ML-r2SCAN with HSE06 band edges predicts that interstitial hydrogen (Hᵢ) in trigonal Ga₃AlTeSe₃ (space group P3m1, No. 156) (under the most favorable growth conditions for the defect) (remark: further charges may be stable) has a formation energy with Fermi level in mid gap of 1.4 eV.

ML-r2SCAN predicts that Ta in W at 550 K has a free energy of segregation to grain boundaries of -0.2 eV.

ML-HSE06 predicts that Th2Ru2In (space group P4/mbm) has a predicted band gap of 0.0 eV.

ML-r2SCAN with HSE06's shift gives amorphous Hf38Zr22Ta23Al17 oxide (remark: a learned potential made the glass; this method failed a lab check) a predicted Tauc gap of 5.0 eV.

ML-r2SCAN predicts that hexagonal Ga₂Cu₄AgPd₁₂ (space group P6̄m2, No. 187) has a bulk modulus of 168 GPa.

ML-HSE06 gives a-Ga-Te-Ge-Se-S (29 at.% Te, 18 at.% Ge, 13 at.% Se and 10 at.% S, balance Ga) (remark: a learned potential made the glass) a predicted gap without tail states of 1.9 eV.

ML-r2SCAN+rVV10 with HSE06 band edges predicts that a ZrGeTe₄ (010) [Cmc2₁]/MgSe (100) [Fm3̄m] stack, lattice match 2 has a valence offset (film less substrate) of 0.6 eV.

ML-r2SCAN predicts that tetragonal KNaLaNbO₅ (space group P4/nmm, No. 129) has a hole mass of 2.3 m_e.